Compound  Functional  Schottky barrier to the conduction band [eV]
Ca-ended CaTiO$_{3}$(010)–Pt(111) interface  ML-r2SCAN+rVV10 with HSE06 band edges  1.7
Ce(001) on SrF2(111) (fluorite structure)  ML-r2SCAN+rVV10 with HSE06 band edges  1.8
Pb(001) on BeAl2O4(100) (olivine structure)  ML-r2SCAN+rVV10 with HSE06 band edges  5.0
LaOBr(001)–Os(0001) interface  ML-r2SCAN+rVV10 with HSE06 band edges  1.7